Estimates only: a machine-learned model predicted what each named method would give, and no value below is a calculation or measurement. Some random noise has been added.

At the estimated HSE06 level, the neutral complex binding energy for the nearest-neighbour pair of the In-on-Y substitution and interstitial Li in bixbyite Y2O3 is 1.00 eV.
The estimated HSE06 functional places the pair binding energy (energy of the isolated neutral defects minus that of the neutral pair) for the Ru interstitial immediately neighbouring the H_As substitutional defect in zinc-blende GaAs at about 2.62 eV.
The estimated HSE06 functional places the binding energy (cost of moving the two defects far apart, all species neutral) for an interstitial O atom and Ba substituting for La side by side in LaAlO3 (R-3c) at about 0.2 eV.
The short answer is that the estimated HSE06 pair binding energy (neutral charge states, negative if unbound) for interstitial Pd immediately neighbouring Br at a site normally held by O in anatase TiO2 is about -0.02 eV.
